Estimates, from a fitted model

For each compound: ML-estimated bulk modulus [gigapascals]; ML-estimated thermal conductivity κ [W/(cm K)]; ML-estimated melting point T_m [K]
Bi2Te2.12Se0.88 is 38.3, 0.0101, 884
Bi5O7 is 56, 0.0147, 1140
AlAuTe4 is 31.6, 0.0119, 987
R-3c AgAs3O12Sn2 is 102, 0.0419, 1332
Ta0.46Nb0.54B is 283, 0.72, 3341
H2Ru2S5 is 87, 0.068, 1021
Hf5Cu0.953Sb1.2As1.8 is 135, 0.084, 2087
CaBe2BS3F3 is 49.9, 0.0271, 1143